Surrogate-model predictions

Fm-3m HfC(100) on I4/mmm TiGa3(112) was studied in estimated r2SCAN+rVV10, where its ideal work of separation equals 2.14 J/m^2.

Within estimated r2SCAN+rVV10, Pm-3m LiTl(110) on P21/m V2O5(001) (remark: this method failed a lab check: work of separation) is found to have an ideal work of separation of 1.96 J/m^2.

the PtTe(0001)/sodium nitrate (0001) interface was studied in estimated r2SCAN+rVV10 (remark: this method failed a lab check: work of separation), where its ideal work of separation equals 0.19 J/m^2.

Within estimated r2SCAN+rVV10, P-6m2 ZrTe(10-10) on Fm-3m Al(111) is found to have an ideal work of separation of 0.59 J/m^2.

Within estimated r2SCAN+rVV10, Fm-3m VH2(110) on P63/mcm Y5Ge3(0001) is found to have an ideal work of separation of 2.32 J/m^2.

Within estimated r2SCAN+rVV10, the Mo₃Ga(100)/calcium sulfate (010) interface (remark: this method failed a lab check: work of separation) is found to have an ideal work of separation of 0.87 J/m^2.

Within estimated r2SCAN+rVV10, the lead(100)/lanthanum bismuthide (100) interface is found to have an ideal work of separation of 0.83 J/m^2.

the Nb₂Se₃(10-1)/MgAu(110) interface was studied in estimated r2SCAN+rVV10, where its ideal work of separation equals 0.88 J/m^2.

the RbDyS₂(0001)/potassium trisulfide (110) interface was studied in estimated r2SCAN+rVV10, where its ideal work of separation equals 0.51 J/m^2.

the erbium arsenide (100)/InGaO₃(0001) interface was studied in estimated r2SCAN+rVV10 (remark: this method failed a lab check: work of separation), where its ideal work of separation equals 1.21 J/m^2.

Within estimated r2SCAN+rVV10, the platinum(II) sulfide (110)/CaSnF₆(11-20) interface is found to have an ideal work of separation of 0.46 J/m^2.

Within estimated r2SCAN+rVV10, the sodium(110)/lead zirconate (100) interface (remark: this method failed a lab check: work of separation) is found to have an ideal work of separation of 0.98 J/m^2.

Within estimated r2SCAN+rVV10, the disilicon dinitride oxide (010)/SrMg₂Sb₂(10-11) interface is found to have an ideal work of separation of 1.42 J/m^2.

the dinickel boride (211)/tungsten monoboride (001) interface was studied in estimated r2SCAN+rVV10, where its ideal work of separation equals 4.52 J/m^2.

Within estimated r2SCAN+rVV10, the LaPb₃(110)/Ba₃As₁₄(010) interface (remark: this method failed a lab check: work of separation) is found to have an ideal work of separation of 0.86 J/m^2.

Within estimated r2SCAN+rVV10, antimony(0001) in contact with hafnium silicate (101) (zircon structure) (remark: this method failed a lab check: a work of adhesion's change between two substrates) is found to have an ideal work of separation of 0.45 J/m^2.

P63/mmc TiSe(10-10) on I41/amd Sn(101) was studied in estimated r2SCAN+rVV10, where its ideal work of separation equals 0.91 J/m^2.

the fcc cobalt(100)/indium(001) interface was studied in estimated r2SCAN+rVV10, where its ideal work of separation equals 2.38 J/m^2.

the Y₃Ge₅(001)/magnesium(0001) interface was studied in estimated r2SCAN+rVV10, where its ideal work of separation equals 1.55 J/m^2.

the barium metasilicate (001)/lanthanum disilicate (001) interface was studied in estimated r2SCAN+rVV10, where its ideal work of separation equals 0.98 J/m^2.

the ThIr₅(10-10)/titanium(0001) interface was studied in estimated r2SCAN+rVV10, where its ideal work of separation equals 6.09 J/m^2.

Within estimated r2SCAN+rVV10, the manganese aluminum (001)/thallium bismuth sulfide (10-14) interface (remark: this method failed a lab check: work of separation) is found to have an ideal work of separation of 2.06 J/m^2.

the tantalum dioxide (101)/bismuth niobate (100) interface was studied in estimated r2SCAN+rVV10 (remark: this method failed a lab check: work of separation), where its ideal work of separation equals 2.11 J/m^2.

the LuMg(100)/germanium(100) interface was studied in estimated r2SCAN+rVV10 (remark: this method failed a lab check: work of separation), where its ideal work of separation equals 2.68 J/m^2.

Within estimated r2SCAN+rVV10, the LaMg₃(100)/SrPd₂(100) interface is found to have an ideal work of separation of 2.53 J/m^2.

Cmmm BiTi8O7(010) on Pmmn RuB2(001) was studied in estimated r2SCAN+rVV10, where its ideal work of separation equals 2.92 J/m^2.

the praseodymium hexaboride (111)/BaMoO₃(111) interface was studied in estimated r2SCAN+rVV10, where its ideal work of separation equals 2.99 J/m^2.

the HoRh(110)/magnesium antimonide (01-11) interface was studied in estimated r2SCAN+rVV10 (remark: this method failed a lab check: work of separation), where its ideal work of separation equals 1.57 J/m^2.

Within estimated r2SCAN+rVV10, the Mo₃Al₂C(110)/vanadium(110) interface is found to have an ideal work of separation of 4.44 J/m^2.

Within estimated r2SCAN+rVV10, the PdCoO₂(0001)/barium orthostannate (001) interface (remark: this method failed a lab check: work of separation) is found to have an ideal work of separation of 1.2 J/m^2.

the erbium arsenide (100)/lanthanum dihydride (111) interface was studied in estimated r2SCAN+rVV10, where its ideal work of separation equals 1.3 J/m^2.

the iridium oxide (110)/V₃S(110) interface was studied in estimated r2SCAN+rVV10, where its ideal work of separation equals 4.21 J/m^2.